Read every value below as a machine-learned estimate of what the stated method would give, not as a calculation or measurement. Some random noise has been added.

For a single manganese interstitial held at the CV complex in diamond cubic silicon, the ML-predicted hybrid DFT (HSE06) sequential binding energy (energy with which the preformed neutral cluster holds one further neutral interstitial) is about 4.03 eV.
For a system consisting of the W(110)/TiSi-terminated Ti5Si3(10-11) interface with a sheet density of 5.7e14 magnesium atoms per cm² (remark: this method has passed no lab check, and failed one on pairs that react), the ML-predicted r2SCAN+rVV10 relaxed adhesion energy (work per area to split the interface, minimized over which surface keeps the impurity) is 2.75 J/m².
The neutral-interstitial binding energy that ML-predicted hybrid DFT (HSE06) assigns to a vacancy whose nearest neighbours include one Ga in Si-I after capturing the zinc interstitial is 4.3 eV.
In the ML-predicted hybrid DFT (HSE06) description of a vacancy decorated with two C and two Bi on adjacent substitutional sites in silicon, the total complex binding energy (summed formation energies of the neutral constituents minus that of the neutral cluster) is about 5.0 eV.
We consider a pair made of interstitial vanadium and substitutional In in diamond cubic elemental silicon, for which the ML-predicted hybrid DFT (HSE06) E_bind (neutral defects, positive = bound) is 1.4 eV.
For the molybdenum interstitial at the buried interface of LaRh2 (relaxed from COD 1539384)-covered SiGe(100) (remark: an idealized interface), we find the ML-predicted DFT (r2SCAN) segregation energy per dopant atom to be -1.4 eV.
Based on ML-predicted hybrid DFT (HSE06), the binding energy (positive if they attract) (between neutral defects) for a Re substitutional paired with a P substitutional (Re(Ge)–P(Ge)) in diamond-cubic Ge is estimated at 1.6 eV.
Density functional theory with ML-predicted r2SCAN+rVV10 puts the interfacial work of separation for Rh(001) in contact with rutile-type TiO2(110) across an interface containing 6.5e14 boron atoms per square centimetre (remark: this method failed a lab check: a work of adhesion's change between two substrates) at 1.5 J/m².
Our ML-predicted hybrid DFT (HSE06) estimate of the association energy for neutral pair from neutral constituents (positive means attraction) for Bi on Si's site next to interstitial W in zinc-blende SiGe (F-43m, an ordered alloy) is 0.00 eV.
The binding energy (positive if they attract) (between neutral defects) obtained with ML-predicted hybrid DFT (HSE06) for Cr on Si's site next to interstitial F in zinc-blende SiGe (F-43m, an ordered alloy) is 1.3 eV.
The short answer is that the ML-predicted hybrid DFT (HSE06) pair binding energy for neutral defects (energy released on pairing) for a Sn substitutional on Zr neighboring H at an interstitial site (Sn$_{Zr}$–H$_{i}$) in zirconium orthosilicate (ZrSiO$_4$) (I4$_1$/amd, no. 141) is 1.3 eV.
The table lists the ML-predicted hybrid DFT (HSE06) pairing energy (neutral defects, positive if bound) for the Hf_Si-Mn_i complex in zincblende Si0.5Ge0.5 (an ordered alloy) as 0.40 eV.
We consider F on Ge's site next to interstitial Ru in zinc-blende SiGe (F-43m, an ordered alloy), for which the ML-predicted hybrid DFT (HSE06) E_bind (positive = bound) for neutral pair from neutral constituents is 2.4 eV.
